Estimates for ideal, clean interfaces

- Au(111) coating on Si3N4(10−10) (α-silicon nitride type): surrogate r2SCAN+rVV10 (remark: this method failed its lab check) work of separation 1.6 J/m²
- Cr(110) coating on V-ended A15-structured V3Si(111): surrogate r2SCAN+rVV10 (remark: this method has passed no lab check, and failed one on pairs that react) work of separation 4.1 J/m²
- rhombohedral LiPb(11-20)/hexagonal Be(0001): surrogate r2SCAN+rVV10 work of separation 1.4 J/m²
- hexagonal Ti3Se4(10-10)/hexagonal NiAs(10-10): surrogate r2SCAN+rVV10 work of separation 1.5 J/m²